{"compound": "BP(001) covered by YB12", "method": "ML-DFT-r2SCAN", "energy per unit interface area [J/m2]": 1.80}
{"compound": "crystalline NbZr on amorphous Al2O3 with 4.5 O/nm² between them", "method": "ML-DFT-r2SCAN", "remark": "a learned potential made the glass; this method failed a lab check", "effective work function [eV]": 3.69}
{"compound": "P63/mmc Os(0001) on Ia-3 Dy2O3(110)", "method": "ML-r2SCAN+rVV10", "remark": "this method failed a lab check", "separation work [J/m2]": 1.47}
{"compound": "Si0.75Ca0.25O0.48N0.85 glass", "method": "ML-r2SCAN with HSE06's shift", "remark": "a learned potential made the glass; this method failed a lab check", "estimated Tauc bandgap Eg [eV]": 4.84}
{"compound": "C5H5O2N3", "space_group": "P2_1/m", "system": "(001) face, from the bulk band edges", "method": "ML-DFT-r2SCAN", "ionization energy [eV]": 6.20}
{"compound": "Ni2ZrO4 (nickel zirconium oxide)", "space_group": "P-4m2", "method": "ML-r2SCAN+U", "rigidity modulus [GPa]": 68}
{"compound": "AlAsP (93.75% P)/Al0.625Ga0.375As0.375Sb0.625 heterojunction on a (001) GaAs substrate", "method": "ML-HSE06 with spin–orbit coupling", "remark": "this method failed a lab check", "valence band offset (AlAs0.0625P0.9375 relative to Al0.625Ga0.375As0.375Sb0.625) [eV]": -1.42}
{"compound": "Au(111) bonded to NaF(110)", "method": "ML-r2SCAN+rVV10 with HSE06 band edges", "Schottky barrier height for electrons [eV]": 4.63}
{"compound": "Sr5Ca3Se (strontium calcium selenide)", "space_group": "P6_3/mcm", "system": "(10-12) face", "method": "ML-r2SCAN+rVV10", "E_surf [J/m2]": 0.47}
{"compound": "Fm-3m Mg2Si(110)/F-43m ScNiBi(110) interface, coincidence cell 2", "method": "ML-r2SCAN+rVV10 with HSE06 band edges", "valence band offset (Mg2Si relative to ScNiBi) [eV]": -0.57}
{"compound": "Ag2GaAlSe4 (silver gallium aluminum selenide)", "space_group": "I-4", "system": "magnesium substituting for gallium", "method": "ML-r2SCAN+rVV10 with HSE06 band edges", "remark": "further charges may be stable", "charge-state transition level (0/−) referenced to the VBM [eV]": 0.09}
{"compound": "LiCuF3", "space_group": "P6322", "method": "ML-DFT-r2SCAN", "mh* [m_0]": 18.2}
{"compound": "NiBe/a-HfSiO4 interface", "method": "ML-DFT-r2SCAN", "remark": "a learned potential made the glass; this method failed a lab check", "effective work function [eV]": 4.21}
{"compound": "1L-TiS3/As(01-12) interface", "method": "ML-r2SCAN+rVV10", "unrelaxed work of adhesion [J/m2]": 0.37}
{"compound": "a-SiO2/(Nb,Tl)Ox/a-HfO2 (Nb:Tl = 50:50 in the interlayer)", "method": "ML-DFT-r2SCAN", "remark": "a learned potential made the glass; this method failed a lab check; the HfO2 is largely crystalline", "ΔVt [V]": -0.640}
{"compound": "Y4NbGaSeO13", "space_group": "P1", "method": "ML-DFT-r2SCAN", "E_f [eV/atom]": -2.92}